cubic perovskite-type KTaO3(110)/Ni(001) interface by ML-r²SCAN+rVV10 with HSE06 band edges → electron injection barrier -0.17 eV
1L-GeS/1T-TaS2 interface by ML-r²SCAN+rVV10 → unrelaxed work of adhesion 0.33 J m-2
V(C4O4)F·2H2O in P21/c by ML-r²SCAN+U+rVV10 → hole effective mass m_p* 7.0 mₑ
Au9CCu2 in P4/mmm by ML-r²SCAN → bulk elastic modulus 154 GPa
Zr5Si3/3C-SiC(100) metal-semiconductor junction by ML-r²SCAN with HSE06 band edges (remark: this method failed a lab check) → electron injection barrier 0.42 eV
cobalt gold telluride (CoAuTe2) in R-3m by ML-r²SCAN → E_f -0.07 eV/atom
ordered In0.5Ga0.5O2 in Imm2 by ML-r²SCAN → hole effective mass m_p* 2.50 mₑ
amorphous indium-germanium-tellurium (7 at.% In, 37 at.% Ge and 56 at.% Te) by ML-r²SCAN with HSE06's shift (remark: a learned potential made the glass; this method failed a lab check) → predicted band gap energy by the Tauc method 0.41 eV
a-HfSiO4 with a Zr3W overlayer by ML-r²SCAN (remark: a learned potential made the glass; this method failed a lab check) → effective work function of the metal on the dielectric 3.92 eV
a-Y-Al-Ta-Si-O (cation ratio Y:Al:Ta:Si = 51:28:11:10) by an ML model of a learned potential → mass density (ρ) 4.84 g/cm3
film of Cu(100) on RuSi(100) by ML-r²SCAN+rVV10 with HSE06 band edges (remark: this method failed a lab check) → electron injection barrier 0.45 eV
Cl2MnPb2S2 in C2/m by ML-r²SCAN+rVV10 → rigidity modulus 16.4 GPa
MoSe3 (molybdenum triselenide) in I41 by ML-r²SCAN+rVV10 → rigidity modulus 20.9 GPa
intermetallic SrZr2Al9 in R-3m by ML-r²SCAN → bulk elastic modulus 89 GPa
manganese iron aluminum oxide (MnFeAlO4) in Imma, T = 300 K by ML-r²SCAN+U → lattice thermal conductivity without isotope scattering 15.6 W m⁻¹ K⁻¹
β-Ga1.5In0.5O3/β-Ga0.75Al1.25O3 heterojunction, strained to β-Al0.25In0.25Ga1.5O3 (010) by an ML model of a dielectric-dependent hybrid + spin-orbit coupling (remark: this method failed a lab check) → conduction band offset of β-Al1.25Ga0.75O3 with respect to β-In0.5Ga1.5O3 1.67 eV